Machine-learning estimates for real and hypothetical materials.

Crystal; Space group; Functional; Result
MnSe2Zn; P-4m2, No. 115; ML-r2SCAN+rVV10; mean linear CTE at 300 K 5.5 10⁻⁶/K
CoHo8In3; P63mc, No. 186; ML-r2SCAN, quasi-harmonic to first order; average linear CTE at 300 K (r2SCAN) 11.0 10⁻⁶/K
AlC2GaMo4; P-6m2, No. 187; ML-r2SCAN, quasi-harmonic to first order; average linear CTE at 300 K (r2SCAN) 7.5 10⁻⁶/K
Ho4TeC2Se; R-3m; ML-r2SCAN+rVV10; mean linear CTE at 300 K 9.6 10⁻⁶/K
Co5GeB14S7; I41/a; ML-r2SCAN meta-GGA; mean linear CTE at 300 K 5.8 10⁻⁶/K
Sn3O; R32; ML-r2SCAN meta-GGA; mean linear CTE at 300 K 14.3 10⁻⁶/K
NiP4Th4; P-31c, No. 163; ML-r2SCAN, quasi-harmonic to first order; average linear CTE at 300 K (r2SCAN) 8.2 10⁻⁶/K
AsGa3O14Si2Sr3; P321, No. 150; ML-r2SCAN meta-GGA; mean linear CTE at 300 K 6.6 10⁻⁶/K
Co3Fe4; R-3m, No. 166; ML-r2SCAN, quasi-harmonic to first order; average linear CTE at 300 K (r2SCAN) 8.9 10⁻⁶/K
AsFe2Mn2Ni2S7Sc; P-42m, No. 111; ML-r2SCAN, quasi-harmonic to first order; average linear CTE at 300 K (r2SCAN) 7.5 10⁻⁶/K
CuIn4Mn5; Pmm2, No. 25; ML-r2SCAN, quasi-harmonic to first order; average linear CTE at 300 K (r2SCAN) 18.6 10⁻⁶/K
Ag3Ge2Hg2KSe8; I-4, No. 82; ML-r2SCAN meta-GGA; mean linear CTE at 300 K 9.9 10⁻⁶/K
Mg2Y; P63/mmc, No. 194; ML-r2SCAN, quasi-harmonic to first order; average linear CTE at 300 K (r2SCAN) 14.8 10⁻⁶/K
AsGdHgO5; I41md, No. 109; ML-r2SCAN, quasi-harmonic to first order; average linear CTE at 300 K (r2SCAN) 4.7 10⁻⁶/K
B7FeHf3; Cmcm, No. 63; ML-r2SCAN meta-GGA; mean linear CTE at 300 K 5.9 10⁻⁶/K
Mg7AlSn8; Pnma; ML-r2SCAN meta-GGA; mean linear CTE at 300 K 19.0 10⁻⁶/K
Fe4Hf3; R-3m, No. 166; ML-r2SCAN, quasi-harmonic to first order; average linear CTE at 300 K (r2SCAN) 8.4 10⁻⁶/K
CsGaMo2O8; P-3m1, No. 164; ML-r2SCAN, quasi-harmonic to first order; average linear CTE at 300 K (r2SCAN) 13.7 10⁻⁶/K
Ge16S3Se9Te4; Cm, No. 8; ML-r2SCAN+rVV10; mean linear CTE at 300 K 12.6 10⁻⁶/K
Ag6Au3BaMg12Sr2; R-3m, No. 166; ML-r2SCAN, quasi-harmonic to first order; average linear CTE at 300 K (r2SCAN) 18.5 10⁻⁶/K
B12Ca3Rh28Ru6; P6/mmm, No. 191; ML-r2SCAN, quasi-harmonic to first order; average linear CTE at 300 K (r2SCAN) 7.9 10⁻⁶/K
Al2ScZn; I4/mmm, No. 139; ML-r2SCAN, quasi-harmonic to first order; average linear CTE at 300 K (r2SCAN) 13.9 10⁻⁶/K
SrLa2O4; Fd-3m; ML-r2SCAN, quasi-harmonic to first order; average linear CTE at 300 K (r2SCAN) 6.8 10⁻⁶/K
SbInSe2; R-3m; ML-r2SCAN+rVV10, quasi-harmonic to first order; average linear CTE at 300 K (r2SCAN) 23.3 10⁻⁶/K